Rough figures, taken from calculations and perturbed at random

La migration by the vacancy mechanism in TiO2 [P42/mnm] (rutile, on Ti's site, paired with a vacancy of Ti, charge -5) was studied in approximate r2SCAN meta-GGA (remark: The guest and the vacancy have formal charges of one sign, so they may repel, and be kept together only by the definition), where its energy barrier for three-dimensional migration equals 2.74 eV.
A H–Ti defect pair (H$_{i}$–Ti$_{Mg}$) in rock-salt MgO was studied in approximate HSE06 hybrid DFT, where its E(2+/3+) - E$_{VBM}$ equals 2.51 eV.
A vacancy–Y defect pair (VCa–YCa) in fluorite CaF$_{2}$ was studied in approximate HSE06 hybrid DFT, where its acceptor ionization energy (−/0) equals 1.81 eV.
Within approximate HSE06 hybrid DFT, a Si–Cl defect pair (SiC–ClC) in 4H-SiC [No. 186] is found to have an E(+/2+) - E$_{VBM}$ of 2.61 eV.